Machine-learning estimates, not calculations

With ML-HSE06, we obtain for substitutional Si on the Zr site paired with one Cu atom in an interstitial position at nearest-neighbour distance in monoclinic ZrO2 [P21/c] a reaction energy gain for Si_Zr(0) + Cu_i(+2) → Si_Zr–Cu_i(+2) of 1.07 eV.
Calculations on As on Si's site next to Se on Ge's site in SiGe, ordered as zinc blende (the real alloy is random) with estimated HSE06 (remark: shallow levels aren't counted) yield a ε(+1/0) referenced to the valence band edge of 0.98 eV.
Calculations on a Ba_Hf substitution next to a Hf atom at an interstitial site in baddeleyite-type HfO2 with surrogate HSE06 (remark: shallow levels aren't counted) yield a +4/+2 level, VBM-referenced of 0.53 eV.
Calculations on the Si_Hf-F_i pair in Hf0.5Zr0.5O2 in hafnia's polar orthorhombic form, with Hf and Zr in alternate (001) planes with ML-predicted HSE06 yield a complex binding energy with E_F at mid-gap of 0.75 eV.
With ML-predicted r2SCAN, we obtain for Hf migration by the interstitial mechanism in SnO [P4/nmm] (tetragonal, charge +2) an energy barrier for diffusion (excluding formation) of 1.42 eV.
Calculations on the As_Si substitutional defect next to a single Mn interstitial in zircon, ZrSiO4 with ML-HSE06 (remark: shallow levels aren't counted) yield a 0/-1 charge-state transition energy above the VBM of 5.04 eV.
Calculations on a nearest-neighbor pair of a fluorine atom at an interstitial site and an Al_Si substitution in 4H-SiC with ML-HSE06 yield a binding energy (positive if they attract) (Al_Si(-1) + F_i(-1) → Al_Si–F_i(-2)) of -0.27 eV.
Calculations on diffusing Fe interstitials carrying total charge 0 in wurtzite ZnO with ML-predicted HSE06 yield an energy barrier for diffusion (excluding formation) of 0.7 eV.
Calculations on B substituting for Be in the first coordination shell of substitutional B on the Be site in wurtzite BeO with ML-HSE06 (remark: shallow levels aren't counted) yield a transition level above valence band (-3/-4) of 8.9 eV.
With surrogate r2SCAN, we obtain for substitutional W on the Ga sublattice diffusing with a Ga vacancy in charge state -3 in GaN (wurtzite) a diffusion barrier of 2.53 eV.
With ML-estimated HSE06, we obtain for a single Cl interstitial directly beside the Cr_i defect in cubic Sc2O3 [Ia-3] a binding energy (positive if they attract) (Fermi level at the conduction band's bottom) of 0.37 eV.
Calculations on the S_O-V_O complex in bixbyite In2O3 with ML-estimated HSE06 yield a binding energy of the neutral pair of 0.46 eV.
Calculations on Pt substituting for Si in the first coordination shell of an interstitial Be atom in diamond cubic Si with ML-estimated HSE06 yield a reaction energy gain for Pt_Si(-1) + Be_i(0) → Pt_Si–Be_i(-1) of 1.17 eV.
Calculations on the C_O-O_i complex in A-La2O3 with ML-HSE06 yield a binding energy for C_O(+4) + O_i(-2) → C_O–O_i(+2) of 3.27 eV.
With surrogate HSE06, we obtain for one Ge atom in place of a host Ca atom as a nearest neighbour of the Ca vacancy in CaF2 [Fm-3m] (remark: shallow levels aren't counted) a 0/-2 level, VBM-referenced of 5.54 eV.
With ML-estimated HSE06, we obtain for a vacancy on the As site beside Ta in place of one Ga atom in zinc-blende GaAs (remark: shallow levels aren't counted) an energy of the +3/+2 transition above the valence band top of 0.07 eV.